KGe(HPO4)(PO4) (space group P1) by ML-r2SCAN -> electron band mass 0.59 m0
amorphous SiN$_{1.778}$ (2.686 g/cm3) by ML-r2SCAN+rVV10 (remark: a learned potential made the glass) -> elastic modulus 217 GPa
CsNi$_{2}$As$_{2}$ (space group C2/m) by ML-r2SCAN+rVV10 -> rigidity modulus 23.1 GPa
amorphous Hf$_{12.6}$Ta$_{10.4}$Ti$_{8.5}$O$_{68.4}$ by ML-r2SCAN+rVV10 (remark: a learned potential made the glass) -> density ρ 7.51 g/cm^3
Y3Rh8Sn (space group Pm-3) by ML-LDA -> estimated E$_{g}$ 0.00 eV
a-Al$_{0.7}$Y$_{0.3}$O$_{1.5}$ deposited on 4H-SiC by ML-r2SCAN with hybrid band edges (remark: a learned potential made the glass; this method failed a lab check) -> conduction band discontinuity ΔE$_{c}$ (positive if higher in Al$_{0.7}$Y$_{0.3}$O$_{1.5}$) 0.84 eV
amorphous In75Ga13Al7Ge5 oxide by ML-r2SCAN+rVV10 (remark: a learned potential made the glass) -> density ρ 6.38 g/cm^3
AgPdO (space group I4/mmm), O$_\text{i}$ by ML-HSE06 (remark: further charges may be stable) -> acceptor level (0/-1) above E$_{v}$ 0.64 eV
AgCd2PrSe2S2 (space group Cm), temperature: 300 K by ML-r2SCAN+rVV10 -> κ$_{lat}$ without phonon-isotope scattering 0.79 W/mK
CuAl$_{2}$ (110) [I4/mcm] deposited on CrSBr (001) [Pmmn] by ML-r2SCAN+rVV10 (remark: this method failed a lab check) -> work of separation per unit area 0.40 J m-2
TiOs/CdSe (0001) contact by ML-r2SCAN -> interfacial energy γ 0.74 J m-2
amorphous Al65Se35 oxynitride with 39% N by ML-r2SCAN (remark: a learned potential made the glass) -> formation energy per atom -1.97 eV/atom